La4TiGa2SiO12 (P1) | ML-r2SCAN+U and HSE06 | clamped-ion dielectric permittivity ε(∞): 4.55
K2AsCl4·H2O (Pnma) | ML-hybrid DFT (HSE06) | clamped-ion dielectric permittivity ε(∞): 2.79
SnWO4 (P213) | ML-DFT (r2SCAN) | clamped-ion dielectric permittivity ε(∞): 3.93
Li8CeGe6O18 (R-3m) | ML-hybrid DFT (HSE06) | clamped-ion dielectric permittivity ε(∞): 3.46
SrSi2O5 (Cmce) | ML-DFT (r2SCAN) | clamped-ion dielectric permittivity ε(∞): 3.14
CaMg5S6 (C2/m) | ML-DFT (r2SCAN) | clamped-ion dielectric permittivity ε(∞): 4.94
Ba3Ca3Cu4O10 (Ia-3) | ML-hybrid DFT (HSE06) | clamped-ion dielectric permittivity ε(∞): 4.28
Pb2CaTeO6 (Fm-3m) | ML-DFT (r2SCAN) | ε∞ (r2SCAN): 4.89
Ba4In2Se2S5 (P4/mbm) | ML-hybrid DFT (HSE06) | clamped-ion dielectric permittivity ε(∞): 5.24
pyrochlore Lu2Mn2O7 | ML-hybrid DFT (HSE06) | clamped-ion dielectric permittivity ε(∞): 6.09
BaZnSbF (P4/nmm) | ML-hybrid DFT (HSE06) | clamped-ion dielectric permittivity ε(∞): 7.84
MnCrAsO6 (P42nm) | ML-r2SCAN+U and HSE06 | clamped-ion dielectric permittivity ε(∞): 5.82
zirconolite (CaZrTi2O7) (C2/c) | ML-hybrid DFT (HSE06) | clamped-ion dielectric permittivity ε(∞): 4.05
C4H6O3Ga2 (P212121) | ML-DFT (r2SCAN) | clamped-ion dielectric permittivity ε(∞): 2.66
BaGaInSe4 (P4/nbm) | ML-r2SCAN and r2SCAN+rVV10 | clamped-ion dielectric permittivity ε(∞): 5.69
Ca2Sn3O8 (P63mc) | ML-DFT (r2SCAN) | clamped-ion dielectric permittivity ε(∞): 3.42
BeZn6Hg4S11 (P21) | ML-DFT (r2SCAN) | ε∞ (r2SCAN): 6.37
Rb(HF)(H2AsO4) (P2/m) | ML-DFT (r2SCAN) | clamped-ion dielectric permittivity ε(∞): 2.27
BaMnSnF6 (P3) | ML-r2SCAN+U and HSE06 | clamped-ion dielectric permittivity ε(∞): 2.74
Cu2GaCrO4 (P-3m1) | ML-PBEsol+U, on the structure from r2SCAN+U | clamped-ion dielectric permittivity ε(∞): 6.49
CaB2TeO6 (Pna21) | ML-DFT (r2SCAN) | clamped-ion dielectric permittivity ε(∞): 3.42
Sr5Zr2Ti3O15 (Pmm2) | ML-r2SCANh | clamped-ion dielectric permittivity ε(∞): 4.61
CaAu(BF4)F6 (R-3) | ML-hybrid DFT (HSE06) | clamped-ion dielectric permittivity ε(∞): 2.19
NVO(AsO4) (Pnma) | ML-r2SCAN+U and HSE06 | clamped-ion dielectric permittivity ε(∞): 3.38